Surrogate-model predictions

| Crystal | Theory | Remark | Work of separation [J/m²] |
|---|---|---|---|
| Cmcm ScSi(111) on Pnma NiSi(001) | ML-predicted r2SCAN+rVV10 | - | 2.83 |
| I4/mmm BaO$_{2}$ (001) grown on Fd$\bar{3}$m CoCr$_{2}$O$_{4}$ (100) | ML-predicted r2SCAN+rVV10 | - | 0.85 |
| I41md TaP(101) on P-3m1 SnSe2(0001) | ML-predicted r2SCAN+rVV10 | this method failed a lab check: work of separation | 1.86 |
| Pnma Fe3C(110) on Pbcn FeAl3Si2(110) | ML-predicted r2SCAN+rVV10 | - | 3.05 |
| Pm$\bar{3}$m LaPd$_{3}$ (110) grown on Fd$\bar{3}$m HfMo$_{2}$ (110) | ML-predicted r2SCAN+rVV10 | - | 4.18 |
| P6$_{3}$/mmc SrIn$_{2}$P$_{2}$ (0001) grown on R$\bar{3}$m RbLaO$_{2}$ (0001) | ML-predicted r2SCAN+rVV10 | - | 0.44 |
| Fm$\bar{3}$m LuS (100) grown on Cmcm SrSn (010) | ML-predicted r2SCAN+rVV10 | - | 0.61 |
| P63/mmc AuSn(10-10) on Pm-3m Ti3AlN(100) | ML-predicted r2SCAN+rVV10 | - | 2.14 |
| Pm$\bar{3}$m LaZn (110) grown on Pnma Rb$_{2}$ZnCl$_{4}$ (010) | ML-predicted r2SCAN+rVV10 | this method failed a lab check: work of separation | 0.41 |
| I4/mmm TiAl$_{3}$ (101) grown on P2/c ZnWO$_{4}$ (010) | ML-predicted r2SCAN+rVV10 | this method failed a lab check: work of separation | 1.85 |
| Fd$\bar{3}$m HfMo$_{2}$ (111) grown on P6$_{3}$/mmc Hf (0001) | ML-predicted r2SCAN+rVV10 | - | 5.8 |
| Im$\bar{3}$m Nb (100) grown on Imma Ca$_{3}$GeO (110) | ML-predicted r2SCAN+rVV10 | this method failed a lab check: work of separation | 1.74 |
| Cmcm TiSi$_{2}$ (021) grown on Pm$\bar{3}$m LaZn (110) | ML-predicted r2SCAN+rVV10 | - | 2.53 |
| C2/m TaTe$_{2}$ (20$\bar{1}$) grown on R$\bar{3}$m KHoS$_{2}$ (10$\bar{1}$4) | ML-predicted r2SCAN+rVV10 | this method failed a lab check: work of separation | 0.36 |
| P-31c Ti6O(0001) on P63/mmc Mg(10-11) | ML-predicted r2SCAN+rVV10 | - | 2.54 |
| Fm$\bar{3}$m Ir (111) grown on F$\bar{4}$3m BAs (111)B | ML-predicted r2SCAN+rVV10 | this method failed a lab check: work of separation | 3.32 |
| I$\bar{4}$2d CuInS$_{2}$ (101) grown on I$\bar{4}$2m Cu$_{2}$ZnGeSe$_{4}$ (101) | ML-predicted r2SCAN+rVV10 | - | 1.64 |
| P21/c Pd7Se2(10-1) on Fm-3m AgCl(100) | ML-predicted r2SCAN+rVV10 | this method failed a lab check: work of separation | 1.25 |
| Pnnm RuSb$_{2}$ (110) grown on Pnma Ca$_{2}$Ge (001) | ML-predicted r2SCAN+rVV10 | - | 1.34 |
| Im-3m Mo(111) on F-43m AlAs(110) | ML-predicted r2SCAN+rVV10 | this method failed a lab check: work of separation | 2.88 |
| Fm$\bar{3}$m CoSi$_{2}$ (111) grown on P$\bar{3}$m1 AgScSe$_{2}$ (0001) | ML-predicted r2SCAN+rVV10 | this method failed a lab check: work of separation | 1.39 |
| Fd-3m Ca2Ta2O7(110) on R-3c NdAlO3(10-14) | ML-predicted r2SCAN+rVV10 | - | 1.23 |
| Pnma PtSi (101) grown on C2/m NbAs$_{2}$ (001) | ML-predicted r2SCAN+rVV10 | - | 2.8 |
| Cu(001) on LaOBr(001) (matlockite structure) | ML-predicted r2SCAN+rVV10 | this method failed a lab check: a work of adhesion's change between two substrates | 0.45 |
| Pm-3m PrMg(100) on Fd-3m LuIr2(100) | ML-predicted r2SCAN+rVV10 | - | 3.55 |
| P6$_{2}$22 NbGe$_{2}$ (10$\bar{1}$0) grown on I4/mmm In (001) | ML-predicted r2SCAN+rVV10 | - | 1.81 |
| Cmcm CaAg (010) grown on P6$_{3}$/mcm Nb$_{5}$N$_{6}$ (0001) | ML-predicted r2SCAN+rVV10 | - | 2.15 |
| Fm-3m Cu(100) on P4/nmm SrHCl(001) | ML-predicted r2SCAN+rVV10 | this method failed a lab check: work of separation | 0.45 |
| Im$\bar{3}$m Li (110) grown on Fddd Sc$_{2}$Te$_{3}$ (001) | ML-predicted r2SCAN+rVV10 | this method failed a lab check: work of separation | 1.14 |
| Pm$\bar{3}$m TmIn$_{3}$ (110) grown on Pnma GdScO$_{3}$ (100) | ML-predicted r2SCAN+rVV10 | this method failed a lab check: work of separation | 1.48 |
| Ca (001)–tetragonal zirconia-type ZrO$_{2}$ (001) interface | ML-predicted r2SCAN+rVV10 | this method failed a lab check: a work of adhesion's change between two substrates | 1.53 |
| R-3 YI3(0001) on R-3m Bi2Te2Se(0001) | ML-predicted r2SCAN+rVV10 | - | 0.22 |